Machine-learning estimates, not calculations

compound	functional	remark	work of separation [J/m²]
Al-terminated V2AlC(0001) (211 MAX structure)/Ti(0001) interface	estimated r2SCAN+rVV10	this method has passed no lab check, and failed one on pairs that react	4.18
CuSe2(010) grown on Re(0001)	estimated r2SCAN+rVV10	-	2.43
ZrSi2(001) (C49 structure)/Li(110) interface	estimated r2SCAN+rVV10	this method has passed no lab check, and failed one on pairs that react	1.9
I4/mmm MoSi2(110) on I41/amd Sn(110)	estimated r2SCAN+rVV10	-	1.81